Output of a DFT surrogate for known or invented materials (not simulated directly)

compound & theory & remark & volumetric mass density [g/cm³] \\
\hline
amorphous Sn-Nb-Ga-O (cation ratio Sn:Nb:Ga = 43:35:22) & ML-r2SCAN+rVV10 & a learned potential made the glass & 5.54 \\
amorphous Al45Co41Si14 oxide & ML-r2SCAN+rVV10 & a learned potential made the glass & 3.82 \\
amorphous Ti72In20Al8 oxide & ML-r2SCAN+rVV10 & a learned potential made the glass & 4.48 \\
amorphous Ta-Bi-O (cation ratio Ta:Bi = 69:31) & ML-r2SCAN+rVV10 & a learned potential made the glass & 8.07 \\